| formula | symmetry | case | method | remark | result |
|---|---|---|---|---|---|
| amorphous Zr0.7Sn0.3O2 on 4H-SiC | - | - | ML-r²SCAN with hybrid band edges | a learned potential made the glass; this method failed a lab check | electron barrier -0.3 eV |
| tetragonal MnGaTaO6 | #102 | - | ML-GGA-PBEsol | - | shear modulus 110 GPa |
| monoclinic Hf2VNiSe7 | #12 | - | ML-r²SCAN+rVV10 | - | energy of formation -1.1 eV per atom |
| rhombohedral SrNiIrCu | #160 | - | ML-r²SCAN | - | shear modulus 38 GPa |
| rhombohedral NaLi(VO3)2 | #148 | (2-1-16) surface plane | ML-r²SCAN | - | surface energy 0.5 J/m² |
| hexagonal AlSc4N3 | #194 | (10-12) surface plane | ML-r²SCAN | - | work function 3.0 eV |
| orthorhombic NaMg3Bi | #63 | (010) surface plane | ML-r²SCAN+rVV10 | - | surface energy 0.5 J/m² |
| monoclinic La6Ge2Te3Se | #12 | - | ML-r²SCAN+rVV10 | - | bulk modulus 61 GPa |
| Ia-3 Mg3P2 (100)/Pm-3m SrTiO3 (110) heterojunction, coincidence cell 4 | - | - | ML-r²SCAN+rVV10 with HSE06 band edges | - | valence offset (film less substrate) 2.5 eV |
| orthorhombic NaLiGe2O5 | #71 | (010) surface plane, from the bulk band edges | ML-HSE | - | ionization potential 7.7 eV |
| amorphous As21Se49Si30 | - | - | ML-HSE | a learned potential made the glass | estimated gap without tail states 2.5 eV |
| triclinic BaZrGeO5 | #2 | Ge-on-Zr antisite defect | ML-r²SCAN with HSE06 band edges | further charges may be stable | transition level above valence band (+1/0) 1.2 eV |
| BaCu2Zn | Pmmn | - | ML-r²SCAN | - | bulk modulus 47 GPa |
| amorphous Ba7Sb11Si14Te68 | - | - | ML-r²SCAN | a learned potential made the glass | static dielectric constant 24 |
| tetragonal KScO2 | #122 | - | ML-HSE06+D3 | - | estimated band gap 5.5 eV |
| monoclinic La6O8(O2) | #14 | - | ML-r²SCANh | - | static permittivity 24 |
| amorphous As34S14Se9Te43 | - | - | ML-r²SCAN with HSE06's shift | a learned potential made the glass; this method failed a lab check | estimated Tauc gap 0.9 eV |
| hexagonal Co3Ni2BeGe3 | #193 | (11-20) surface plane | ML-r²SCAN | - | work function 4.8 eV |
| Zr5Si3 | P63/mcm | - | ML-PBEsol+SOC | - | resistivity at 300 K 43 μΩ cm |
| monoclinic MgNiO2 | #13 | (010) surface plane | ML-r²SCAN | - | ionization potential 4.7 eV |
| orthorhombic Ca5PtAu2 | #55 | pair of Pt_Au and Au_Pt antisite defects, charge: 0 | ML-r²SCAN | - | energy to exchange two nearby atoms 0.2 eV |
| monoclinic In2WO6 | #13 | neutral O vacancy, O-rich | ML-r²SCAN+U | - | defect formation energy 4.5 eV |
| Ni(001) on Nb-ended NbB2(0001) (aluminium diboride structure) | - | - | ML-r²SCAN+rVV10 | this method failed a lab check | work of separation 5.6 J/m² |
| amorphous As15Se72Te13 | - | - | ML-r²SCAN with HSE06's shift | a learned potential made the glass; this method failed a lab check | estimated Tauc gap 1.2 eV |
| tetragonal CaNiPdAs2 | #119 | - | ML-r²SCAN | - | plasma frequency 4.6 eV |
| monoclinic Y3PrSe6 | #11 | neutral Se vacancy, Se-rich | ML-r²SCAN+rVV10 | - | defect formation energy 3.5 eV |
| Fm-3m LaH2 (111) on F-43m GaP (110), coincidence cell 2 | - | - | ML-r²SCAN+rVV10 with HSE06 band edges | this method failed a lab check | electron barrier 1.1 eV |
| Hf7Rh6B8 | P6/m | (12-31) surface | ML-r²SCAN | - | work function 4.2 eV |
| rhombohedral SrSc3BiMo2O10 | #148 | - | ML-r²SCAN | without LO-TO splitting | top optical phonon 681 cm⁻¹ |
| tetragonal erbium phosphate | #141 | Zr dopant on an Er site | ML-r²SCAN with HSE06 band edges | further charges may be stable; 4f levels left out | transition level above valence band (+1/0) 5.2 eV |
| Na2Sr7PbS3Br12 | Cmcm | - | ML-HSE06+D3 | - | estimated band gap 3.9 eV |
| trigonal CaMnHf2Se6 | #162 | - | ML-r²SCAN+rVV10 | without LO-TO splitting | top optical phonon 243 cm⁻¹ |